Values estimated by a neural network for known or invented materials

Compound, Space group, Case, Functional, Remark, Result
Mn(AsF6)2 (manganese(II) hexafluoroarsenate), "I-42d, no. 122", -, ML-r2SCAN+U and HSE06, -, ε(0) 4.5
Rb3InS3, "C2/m, no. 12", -, ML-DFT-HSE06, -, predicted energy band gap 3.3 eV
Al2O3(100) [C2/m] deposited on CaIn2P2(10-12) [P63/mmc], -, -, ML-r2SCAN+rVV10 with HSE06 band edges, -, VBO (Al2O3 relative to CaIn2P2) -4.5 eV
tetragonal double perovskite Sr2GaSbO6, -, Mg_Ga, ML-r2SCAN with HSE06 band edges, further charges may be stable, acceptor ionization energy (0/1-) 0.6 eV
CaZr2Ir4Al2, P4/nmm, (001) surface, ML-DFT-r2SCAN, -, work function φ 2.7 eV
Cu2InAlS4, "I-42m, no. 121", "O_S, at the defect's most favorable μ limit", ML-r2SCAN with HSE06 band edges, further charges may be stable, formation energy ΔE_f with the Fermi level at the center of the bandgap 1.6 eV
La3SeS2, "Immm, no. 71", -, ML-DFT-r2SCAN, -, intrinsic resistivity at 300 K 22 μΩ-cm
TaTi8Cu7Ru2, Cm, -, ML-DFT-r2SCAN, -, predicted energy band gap 0.0 eV
Li2CeSc2Se6, "C2/m, no. 12", -, "ML-HSE06 with spin-orbit coupling where it matters, over all directions", -, electron effective mass m* 15 m0
Mg2NiI6, P-31m, -, ML-r2SCAN+U, -, effective mass of holes 1.4 m0
Hf4NiP, "P4/mcc, no. 124", (101) surface, ML-r2SCAN+rVV10, -, surface energy per unit area 2.3 J/m^2
monolayer MoSi2N4 on a Ru(10-11) electrode, -, -, ML-r2SCAN+rVV10, -, unrelaxed interfacial cleavage energy 0.6 J/m^2
PrFe2, "Fd-3m, no. 227", -, ML-DFT-PBEsol, -, intrinsic resistivity at 300 K 54 μΩ-cm
Lu2WO6, "C2/c, no. 15", -, ML-DFT-r2SCAN, -, ε_∞ (r2SCAN) 4.4
C11H11ClBr2O, P21, -, ML-r2SCAN+rVV10, -, electron effective mass m* 5 m0
Pt2Rh3, R-3m, "Pt and Rh on each other's sites, charge: 0", ML-r2SCAN+rVV10, -, formation energy of a close antisite pair 0.1 eV